1. triclinic Ag₄Cl₅ (P-1): ML-r²SCAN+rVV10 plasma frequency 1.9 eV
2. tetragonal Hf₄Ir₃Zn (I4/mmm): ML-r2SCAN plasma frequency 3.7 eV
3. orthorhombic LaNi₃Ir₂ (Cmmm): ML-r2SCAN plasma frequency 4.1 eV
4. Y15Hf2SbPd (P-6): ML-r2SCAN plasma frequency 1.4 eV
5. SrSnAsPd4 (P3): ML-r2SCAN plasma frequency 3.2 eV
6. tetragonal Zr₄Sn₃Hg₂Ir₃ (P4₂/mcm): ML-r2SCAN plasma frequency 2.7 eV
7. monoclinic CuAu₆Sn (C2/m): ML-r2SCAN plasma frequency 6.6 eV
8. monoclinic Sc₂₀Si₄Ge₆Se₅S₅ (P2/m): ML-r2SCAN plasma frequency 2.6 eV
9. LaSc2MgHg4 (R-3m): ML-r2SCAN plasma frequency 3.6 eV
10. BaGaRu2Ge2 (P4mm): ML-r2SCAN plasma frequency 3.1 eV
11. tetragonal ScPtAs (I4₁md): ML-r2SCAN plasma frequency 2.3 eV
12. orthorhombic ScNiCu (Pnma): ML-r2SCAN plasma frequency 3.9 eV
13. tetragonal PdAgAuSn₂ (P4/nmm): ML-r2SCAN plasma frequency 5.8 eV
14. orthorhombic Ba₂RhPtIn₆ (Immm): ML-r2SCAN plasma frequency 2.6 eV
15. hexagonal Zr₅Cr₃N (P6₃/mcm): ML-r2SCAN plasma frequency 1.7 eV
16. orthorhombic AlPtCuIn (Pmmm): ML-r2SCAN plasma frequency 7.2 eV